ML estimates for known or invented materials:

ML-r2SCAN meta-GGA run on Ag2In2Ga (P21/m) finished: unscreened Drude ħω_p = 6.85 eV
ML-r2SCAN meta-GGA run on Ba4CuGe4Pd7Au4 (I-4m2) finished: unscreened Drude ħω_p = 3.70 eV
ML-r2SCAN meta-GGA run on Ta2BN (#63) finished: unscreened Drude ħω_p = 5.19 eV
ML-r2SCAN meta-GGA run on U2CuS (#63) finished: unscreened Drude ħω_p = 2.18 eV
ML-r2SCAN meta-GGA run on CaAs4 (I4/mmm) finished: unscreened Drude ħω_p = 4.13 eV
ML-r2SCAN meta-GGA run on Mg2Ti3Si4 (#14) finished: unscreened Drude ħω_p = 2.26 eV
ML-r2SCAN meta-GGA run on ZrRe5AgPd8 (#166) finished: unscreened Drude ħω_p = 3.74 eV
ML-r2SCAN meta-GGA run on Hf4FeCo (#97) finished: unscreened Drude ħω_p = 2.65 eV